Output of a DFT surrogate for real and hypothetical materials (not calculations).

an ML model of a calculation of effective masses (r²SCAN on HSE06's structure, without spin-orbit coupling) run on hexagonal Cu2CdTiTe4 (#173) finished: mean hole effective mass m_h* = 0.66 m_e
ML-r2SCAN meta-GGA run on LaMg4Ag (P-62m) finished: predicted band-gap energy = 0.00 eV
ML-r2SCAN meta-GGA run on monoclinic SnBiOsPt6 (#10) finished: bulk modulus B_0 = 193 GPa
ML-r2SCAN meta-GGA run on monoclinic Li2Gd2O(BO3)2 (#14), 300 K finished: lattice thermal conductivity κ_pure of isotopically pure material = 2.80 W/mK
ML-r2SCAN meta-GGA run on orthorhombic Hf4CdZn(1 1 0) surface (#65) finished: WF = 3.89 eV
ML-r2SCAN meta-GGA run on cubic ScIr3B(1 0 0) surface (#221) finished: WF = 4.74 eV
ML-r2SCAN meta-GGA run on a-Si–Y–O–N (30 at.% Si, 7 at.% Y, 47.9 at.% O and 15.1 at.% N) (remark: a learned potential made the glass) finished: formation energy = -2.56 eV atom⁻¹
ML-r²SCAN+rVV10 with HSE06 band edges run on Cc Cu2GeS3(010) on Fd-3m La2Hf2O7(110) finished: valence band offset (film relative to the substrate) = 2.36 eV
ML-r2SCAN meta-GGA run on cubic NaPmPt4(1 1 0) surface (#216) finished: WF = 3.99 eV
ML-r²SCAN, quasi-harmonic to first order run on ZnTiO3 (R-3c) finished: r2SCAN-calculated average linear thermal expansivity at room temperature = 9.6 ppm/°C
ML-r2SCAN meta-GGA run on amorphous ZrAlSi alloy (atomic ratio Zr:Al:Si = 58:13:29) (remark: a learned potential made the glass) finished: density = 5.47 g cm⁻³
ML-r2SCAN meta-GGA run on orthorhombic ZrV2C3(1 0 0) surface (#65) finished: WF = 3.78 eV